Estimated by a model fitted to DFT

Ir (111) deposited on polar orthorhombic hafnia-structured ZrO2 (100) was studied in ML-estimated r²SCAN+rVV10 (remark: this method failed a lab check: a work of adhesion's change between two substrates), where its work of separation W_sep equals 1.4 J m⁻².
Within ML-estimated r²SCAN+rVV10, fluorite-type DyH2 (110) covered by B2 HoRh (110) is found to have a work of separation W_sep of 1.6 J m⁻².
hexagonal La10Si8O3 (10-10) covered by tetragonal Nb3Si2 (110) was studied in ML-estimated r²SCAN+rVV10, where its work of separation W_sep equals 3 J m⁻².
fcc Pt (100) covered by B2 TiTc (100) was studied in ML-estimated r²SCAN+rVV10, where its work of separation W_sep equals 5.5 J m⁻².
kesterite Cu2ZnSnS4 (100) covered by hcp Os (10-10) was studied in ML-estimated r²SCAN+rVV10 (remark: this method failed a lab check: work of separation), where its work of separation W_sep equals 2.5 J m⁻².
tetragonal Y2BiO2 (103) covered by hexagonal Re (10-11) was studied in ML-estimated r²SCAN+rVV10, where its work of separation W_sep equals 2.2 J m⁻².
rhombohedral Ti5Al2C3 (0001) covered by cubic Laves phase PrPt2 (110) was studied in ML-estimated r²SCAN+rVV10, where its work of separation W_sep equals 4.1 J m⁻².
Within ML-estimated r²SCAN+rVV10, La(111) on BeAl2O4(100) (olivine structure) (remark: this method failed a lab check: a work of adhesion's change between two substrates) is found to have a work of separation W_sep of 2.5 J m⁻².
cubic PbSe (100) covered by orthorhombic Cr3C2 (001) was studied in ML-estimated r²SCAN+rVV10 (remark: this method failed a lab check: work of separation), where its work of separation W_sep equals 2.2 J m⁻².
tetragonal Ba4Sb2O (001) covered by cubic TmAu (100) was studied in ML-estimated r²SCAN+rVV10 (remark: this method failed a lab check: work of separation), where its work of separation W_sep equals 1.2 J m⁻².
hexagonal Be (0001) covered by monoclinic Ni3Sn4 (100) was studied in ML-estimated r²SCAN+rVV10, where its work of separation W_sep equals 2.7 J m⁻².
orthorhombic FeAl3Si2 (001) covered by orthorhombic PtSi (100) was studied in ML-estimated r²SCAN+rVV10, where its work of separation W_sep equals 3.3 J m⁻².